{"compound": "tetragonal lanthanum yttrium scandium antimonide (LaY₄Sc₃Sb₈)", "space_group": "I422, no. 97", "method": "ML-DFT (r2SCAN)", "stiffness matrix element C11 [GPa]": 121}
{"compound": "trigonal Ca-Zn-Ni-Pd compound Ca₄Zn₆NiPd", "space_group": "P3m1, no. 156", "method": "ML-DFT (r2SCAN)", "stiffness matrix element C11 [GPa]": 90}
{"compound": "hexagonal Cr₃Li₄Mo₃Si₆", "space_group": "P6₃/mcm, no. 193", "method": "ML-DFT (r2SCAN)", "stiffness matrix element C11 [GPa]": 282}
{"compound": "tetragonal Fe-Ni-Rh compound Fe₂NiRh₅", "space_group": "I4/mmm, no. 139", "method": "ML-DFT (r2SCAN)", "stiffness matrix element C11 [GPa]": 351}
{"compound": "AcInAl2S6", "space_group": "P21/m", "method": "ML-DFT (r2SCAN)", "stiffness matrix element C11 [GPa]": 89}
{"compound": "Al2SrCl8", "space_group": "Pnnm", "method": "ML-r2SCAN+U+rVV10", "stiffness matrix element C11 [GPa]": 25}
{"compound": "tetragonal Y-Pt-Sn compound YPtSn", "space_group": "P4/nmm, no. 129", "method": "ML-DFT (r2SCAN)", "stiffness matrix element C11 [GPa]": 165}
{"compound": "trigonal GaSbSe₄", "space_group": "P3̄m1, no. 164", "method": "ML-r2SCAN+rVV10", "stiffness matrix element C11 [GPa]": 106}
{"compound": "orthorhombic nickel scandium bismuth selenide (NiScBiSe₄)", "space_group": "Imma, no. 74", "method": "ML-DFT (r2SCAN)", "stiffness matrix element C11 [GPa]": 96}
{"compound": "monoclinic aluminum oxide (AlO₂)", "space_group": "C2/c, no. 15", "method": "ML-DFT (r2SCAN)", "stiffness matrix element C11 [GPa]": 315}
{"compound": "monoclinic platinum silicide (Pt₆Si₅)", "space_group": "P2₁/m, no. 11", "method": "ML-DFT (r2SCAN)", "stiffness matrix element C11 [GPa]": 305}
{"compound": "LaGa2Ni2Ru2Rh", "space_group": "R3", "method": "ML-DFT (r2SCAN)", "stiffness matrix element C11 [GPa]": 233}